These calculated values have been blurred a little, so none is exact

With approximate HSE06, we obtain for a nearest-neighbor pair of a missing oxygen atom and lanthanum on the aluminum site in α-Al2O3 a fixed-charge binding energy (q = +2) of 2.89 eV.

With approximate HSE06, we obtain for an Al atom occupying a Hf site next to a Cu_i interstitial in monoclinic HfO2 (P21/c) a reaction energy gain for Al_Hf(-1) + Cu_i(+1) → Al_Hf–Cu_i(0) of 1.18 eV.

With approximate HSE06, we obtain for Cl on Se's site next to P on Se's site in bulk 2H-WSe2 a binding energy (positive if they attract) (Cl_Se(+1) + P_Se(-1) → Cl_Se–P_Se(0)) of 0.74 eV.

Calculations on the Zn_In-H_i pair in zinc-blende InP with approximate HSE06 yield a binding energy (positive if they attract) (between neutral defects) of 2.18 eV.

Calculations on substitutional Al on the C site and the Sn_C substitutional defect side by side in diamond with approximate HSE06 yield a charge-neutral pair binding energy of 0.82 eV.

With approximate HSE06, we obtain for Ga on Zr's site next to N on O's site in monoclinic ZrO2 (remark: the host may rearrange around N_O(+3)) a pair binding energy (Ga_Zr(-1) + N_O(+3) → Ga_Zr–N_O(+2)) of 2.78 eV.

With approximate HSE06, we obtain for substitutional Al on the Si site directly beside an interstitial Na atom in Si-I a complex binding energy, Al_Si(-1) + Na_i(+1) → Al_Si–Na_i(0) of 0.77 eV.

With approximate HSE06, we obtain for a single Al atom replacing Si as a nearest neighbour of Ge occupying one Si site in 4H-SiC a binding energy (positive if they attract) (Al_Si(-1) + Ge_Si(0) → Al_Si–Ge_Si(-1)) of 0.14 eV.

Calculations on Li substituting for Ga paired with a single Sc atom replacing Ga at nearest-neighbour distance in hexagonal GaN with approximate HSE06 yield a pair binding energy for a Fermi level at the conduction band's bottom of -0.09 eV.

With approximate HSE06, we obtain for the first-neighbour pair formed by N on the O sublattice and Ga substituting for Mg in MgO (Fm-3m) (remark: Ga_Mg–N_O(+4) may not be converged) a binding energy (positive if they attract) (Ga_Mg(+1) + N_O(+3) → Ga_Mg–N_O(+4)) of -0.44 eV.